Estimated by a model fitted to DFT

crystal  symmetry  case  theory  remark  result
rhombohedral LaAlO3  R-3c  Ba on Al's site next to Y on Al's site  estimated HSE  -  binding energy (positive if they attract) (Ba_Al(+1) + Y_Al(0) → Ba_Al–Y_Al(+1)) 0.17 eV
corundum (alumina)  -  C-Cl pair (C_{Al}–Cl_{i})  ML-predicted HSE  -  binding energy (positive if they attract) (between neutral defects) 3.79 eV
4H-silicon carbide  -  Be-S pair (Be_{Si}–S_{Si})  ML-predicted HSE  -  binding energy (positive if they attract) (between neutral defects) 4.93 eV
baddeleyite-type hafnium oxide  -  Sn-H pair (Sn_{Hf}–H_{i})  ML-predicted HSE  -  binding energy (positive if they attract) (Fermi level at the host's own trapped hole's level) 0.05 eV
zinc blende indium phosphide  -  diffusion of P-site C via P vacancies, 2- charge state  estimated r²SCAN  -  migration barrier 2.02 eV
rhombohedral lithium tantalate  -  diffusion of interstitial Mn, 2+ charge state  surrogate r²SCAN  -  migration barrier 1.44 eV
sphalerite-type cadmium telluride  -  Ag-C pair (Ag_{Cd}–C_{Te})  ML-HSE  -  binding energy (positive if they attract) (between neutral defects) 0.34 eV
rock salt tantalum carbide  -  diffusion of C-site Au via C vacancies  surrogate r²SCAN  -  migration barrier 3.88 eV
diamond-cubic germanium  -  Ga-N pair (Ga_{Ge}–N_{i})  ML-predicted HSE  -  binding energy (positive if they attract) (between neutral defects) 1.02 eV
CaF2  Fm-3m  Hf migration by the interstitial mechanism, fluorite-type, charge +4  ML-estimated r²SCAN  -  migration barrier 3.02 eV
fluorite-type nickel disilicide  -  diffusion of interstitial H  ML-r²SCAN  -  migration barrier 0.59 eV
C-type scandium oxide  -  N-P pair (N_{O}–P_{Sc})  surrogate HSE  shallow levels aren't counted  transition level above valence band (-1/-3) 5.21 eV